Estimated by a model fitted to DFT

Crystal	Theory	Remark	Work of separation [J/m^2]
TiRu(110) grown on Rb2TeCl6(110)	surrogate r2SCAN+rVV10	this method failed a lab check: work of separation	2.11
PrScO3(100) grown on cubic CdS(110)	surrogate r2SCAN+rVV10	-	1.12
NbSe2(0001) grown on Pd4Se(100)	surrogate r2SCAN+rVV10	-	1.61
Mg(0001) grown on PtSi(101)	surrogate r2SCAN+rVV10	-	2.54
TbAs(100) grown on BaBr2(001)	surrogate r2SCAN+rVV10	this method failed a lab check: work of separation	0.48
Si(110) grown on PbTe(100)	surrogate r2SCAN+rVV10	-	1.07
Bi2Ru2O7(111) grown on RbSmO2(0001)	surrogate r2SCAN+rVV10	this method failed a lab check: work of separation	0.72
Cu(110) grown on LaP(100)	surrogate r2SCAN+rVV10	this method failed a lab check: work of separation	1.85
ThN(111) grown on HfMo2(111)	surrogate r2SCAN+rVV10	-	3.73
Co(0001) coating on Sb2O3(100) (valentinite structure)	surrogate r2SCAN+rVV10	this method failed a lab check: a work of adhesion's change between two substrates	0.67
InP(110) grown on Rb2Te(110)	surrogate r2SCAN+rVV10	-	0.52
ThTe(111) grown on Ir(111)	surrogate r2SCAN+rVV10	-	3.98
Fd-3m ScNi2(100) on Fm-3m HfN(100)	surrogate r2SCAN+rVV10	-	2.73
rhombohedral GeTe(11-20) grown on KAuO2(010)	surrogate r2SCAN+rVV10	-	0.27
P42/nmc HfO2(100) on P21/c SrBiO3(10-1)	surrogate r2SCAN+rVV10	-	2.06
Pt(111) coating on KMgF3(110) (cubic perovskite structure)	surrogate r2SCAN+rVV10	this method failed a lab check: a work of adhesion's change between two substrates	0.52
P-1 HfZrO4(110) [baddeleyite (110)] on P42/mnm TiO2(110)	surrogate r2SCAN+rVV10	-	1.03
ScAlO3(100) grown on AlF3(10-14)	surrogate r2SCAN+rVV10	-	2.87
Al3Sc(111) coating on ScB2(10−11) (aluminium diboride structure)	surrogate r2SCAN+rVV10	this method has passed no lab check, and failed one on pairs that react	2.51
Cd(0001) on YSi(010) (CrB structure)	surrogate r2SCAN+rVV10	this method has passed no lab check, and failed one on pairs that react	1.54
rhombohedral LaAlO3(01-12) grown on ZnGa2Se4(100)	surrogate r2SCAN+rVV10	-	0.35
Fd-3m SrPd2(111) on C2/m NbAs2(001)	surrogate r2SCAN+rVV10	-	2.65
P63mc CdBr2(0001) on P-3m1 MgBe2N2(0001)	surrogate r2SCAN+rVV10	-	0.23
LaPt2(110) grown on Y2MoO6(010)	surrogate r2SCAN+rVV10	this method failed a lab check: work of separation	2.06